{"compound": "film of cubic BaO(100) on fcc Cu(100), fit 2", "method": "ML-r2SCAN+rVV10", "remark": "this method failed a lab check", "work of separation [J/m²]": 0.99}
{"compound": "film of L21 Co2FeAl(110) on cubic NiAl(110)", "method": "ML-r2SCAN+rVV10", "remark": "this method failed a lab check", "work of separation [J/m²]": 4.30}
{"compound": "C2/m TaSb2(001) on Cmcm NiB(010)", "method": "ML-r2SCAN+rVV10", "remark": "this method failed a lab check", "work of separation [J/m²]": 2.90}
{"compound": "film of C40 NbGe2(0001) on tetragonal ZrO2(001)", "method": "ML-r2SCAN+rVV10", "remark": "this method failed a lab check", "work of separation [J/m²]": 1.36}
{"compound": "film of tetragonal BaTiO3(100) on α-ThSiO4(100)", "method": "ML-r2SCAN+rVV10", "remark": "this method failed a lab check", "work of separation [J/m²]": 1.32}
{"compound": "film of cubic YSb(100) on monoclinic V2O5(001)", "method": "ML-r2SCAN+rVV10", "remark": "this method failed a lab check", "work of separation [J/m²]": 1.37}
{"compound": "film of tetragonal CuGaS2(110) on cubic CdSe(110)", "method": "ML-r2SCAN+rVV10", "remark": "this method failed a lab check", "work of separation [J/m²]": 0.40}
{"compound": "film of tetragonal Sn(100) on cubic CoSi(100)", "method": "ML-r2SCAN+rVV10", "remark": "this method failed a lab check", "work of separation [J/m²]": 1.97}
{"compound": "Fm-3m KCl(110) on Cmcm InPO4(010)", "method": "ML-r2SCAN+rVV10", "remark": "this method failed a lab check", "work of separation [J/m²]": 0.64}
{"compound": "film of bcc Nb(110) on tetragonal SmSF(001)", "method": "ML-r2SCAN+rVV10", "remark": "this method failed a lab check", "work of separation [J/m²]": 2.00}
{"compound": "P-3m1 Ge2Sb2Te5(0001) on F-43m ZnS(110)", "method": "ML-r2SCAN+rVV10", "remark": "this method failed a lab check", "work of separation [J/m²]": 0.27}
{"compound": "P-4m2 HgCdTe2(112) [zincblende (110)] on Fm-3m DyH2(111)", "method": "ML-r2SCAN+rVV10", "remark": "this method failed a lab check", "work of separation [J/m²]": 1.10}
{"compound": "Fm-3m Pt(100) on R3c ZnSnO3(11-20)", "method": "ML-r2SCAN+rVV10", "remark": "this method failed a lab check", "work of separation [J/m²]": 2.01}
{"compound": "film of tetragonal Cu2HgSiTe4(001) on cubic Li3Sb(100), fit 4", "method": "ML-r2SCAN+rVV10", "remark": "this method failed a lab check", "work of separation [J/m²]": 0.93}
{"compound": "film of hexagonal CaAgP(0001) on hexagonal BeO(11-20)", "method": "ML-r2SCAN+rVV10", "remark": "this method failed a lab check", "work of separation [J/m²]": 0.47}
{"compound": "film of β-Ta2N(11-2-1) on α-Al(100), fit 4", "method": "ML-r2SCAN+rVV10", "remark": "this method failed a lab check", "work of separation [J/m²]": 3.22}